Machine-learning estimates, not calculations

surrogate r2SCAN+rVV10 gives Co$_{2}$MnSi(111) on top of red lead (100) (remark: this method failed a lab check: work of separation) a work of interfacial separation of 2.5 J/m2.

surrogate r2SCAN+rVV10 predicts that P63mc CdS(10-10) on R-3m KHoS2(0001) has a work of interfacial separation of 0.4 J/m2.

surrogate r2SCAN+rVV10 predicts that niobium diantimonide (20$\bar{1}$) on top of osmium(0001) has a work of interfacial separation of 2.9 J/m2.

surrogate r2SCAN+rVV10 predicts that I41/amd YSi2(001) on Pm-3m RbGeI3(110) (remark: this method failed a lab check: work of separation) has a work of interfacial separation of 0.3 J/m2.

surrogate r2SCAN+rVV10 gives zirconium monotelluride (11$\bar{2}$0) on top of Gd$_{2}$BiO$_{2}$(001) a work of interfacial separation of 1.8 J/m2.

surrogate r2SCAN+rVV10 predicts that Cmcm La3TaO7(110) on R-3m RbLaS2(10-14) has a work of interfacial separation of 0.7 J/m2.

surrogate r2SCAN+rVV10 predicts that B$_{13}$C$_{2}$(0001) on top of ScPd$_{3}$(111) has a work of interfacial separation of 4.2 J/m2.

surrogate r2SCAN+rVV10 gives Y$_{3}$Ge$_{5}$(001) on top of protactinium(101) a work of interfacial separation of 2.8 J/m2.

surrogate r2SCAN+rVV10 gives tantalum carbide (100) on top of NbAu$_{2}$(11$\bar{2}$0) a work of interfacial separation of 2.7 J/m2.

surrogate r2SCAN+rVV10 predicts that sodium(110) on top of CaPtO$_{3}$(110) (remark: this method failed a lab check: work of separation) has a work of interfacial separation of 2.7 J/m2.

surrogate r2SCAN+rVV10 gives zinc(10$\bar{1}$0) on top of palladium monotelluride (10$\bar{1}$0) a work of interfacial separation of 0.7 J/m2.

surrogate r2SCAN+rVV10 gives cobalt aluminide (110) on top of Ta-terminated tantalum diboride (0001) (remark: this method has passed no lab check, and failed one on pairs that react) a work of separation (WoS) of 4.9 J/m2.

surrogate r2SCAN+rVV10 predicts that nickel germanide (011) on top of Cr$_{3}$C(010) has a work of interfacial separation of 4 J/m2.

surrogate r2SCAN+rVV10 predicts that yttrium dodecaboride (111) on top of Ti$_{2}$GaC(0001) has a work of interfacial separation of 8.4 J/m2.

surrogate r2SCAN+rVV10 gives diyttrium carbide (10$\bar{1}$4) on top of Y$_{2}$BiO$_{2}$(101) a work of interfacial separation of 1.9 J/m2.

surrogate r2SCAN+rVV10 predicts that Pcca BiGaO3(100) on P21 HfZrO4(001) [ferroelectric hafnia (100)] has a work of interfacial separation of 1.9 J/m2.

surrogate r2SCAN+rVV10 predicts that tantalum monoboride (111) on top of Zn$_{2}$PN$_{3}$(100) (remark: this method failed a lab check: work of separation) has a work of interfacial separation of 1.9 J/m2.

surrogate r2SCAN+rVV10 predicts that Ti$_{3}$B$_{4}$(001) on top of MgSe$_{2}$(110) (remark: this method failed a lab check: work of separation) has a work of interfacial separation of 2.7 J/m2.

surrogate r2SCAN+rVV10 gives indium phosphide (110) on top of K$_{2}$Pt(110) a work of interfacial separation of 1 J/m2.

surrogate r2SCAN+rVV10 gives tin monosulfide (100) on top of yttrium tantalate (001) a work of interfacial separation of 0.4 J/m2.

surrogate r2SCAN+rVV10 predicts that PdCoO$_{2}$(01$\bar{1}$5) on top of beryllium(0001) has a work of interfacial separation of 3.5 J/m2.

surrogate r2SCAN+rVV10 gives cobalt distannide (101) on top of Nb$_{5}$B$_{6}$(010) a work of interfacial separation of 3.3 J/m2.

surrogate r2SCAN+rVV10 gives cubic niobium nitride (100) on top of YCuO$_{2}$(11$\bar{2}$2) (remark: this method failed a lab check: work of separation) a work of interfacial separation of 1.6 J/m2.

surrogate r2SCAN+rVV10 gives vanadium(110) on top of Al$_{2}$SiO$_{5}$(001) (remark: this method failed a lab check: a work of adhesion's change between two substrates) a work of separation (WoS) of 1.8 J/m2.

surrogate r2SCAN+rVV10 gives ScPt(110) on top of Cu$_{3}$Au(111) a work of interfacial separation of 2.9 J/m2.

surrogate r2SCAN+rVV10 predicts that hafnium carbide (100) on top of LaRh(010) has a work of interfacial separation of 1.7 J/m2.

surrogate r2SCAN+rVV10 predicts that nickel diantimonide (010) on top of ZrCoBi(110) (remark: this method failed a lab check: work of separation) has a work of interfacial separation of 1.6 J/m2.

surrogate r2SCAN+rVV10 gives cobalt monogermanide (001) on top of Mo$_{3}$B$_{2}$(100) a work of interfacial separation of 4.7 J/m2.

surrogate r2SCAN+rVV10 gives P4/nmm SmSF(001) on Pnma Bi2S3(100) a work of interfacial separation of 0.4 J/m2.

surrogate r2SCAN+rVV10 gives lithium(100) on top of titanium diantimonide (110) a work of interfacial separation of 1.7 J/m2.

surrogate r2SCAN+rVV10 gives I4/mcm Ta5Si3(110) on P63/mmc Ti3Al(0001) a work of interfacial separation of 4.4 J/m2.

surrogate r2SCAN+rVV10 gives Ti$_{3}$AlN(111) on top of hexagonal niobium nitride (10$\bar{1}$1) a work of interfacial separation of 3.9 J/m2.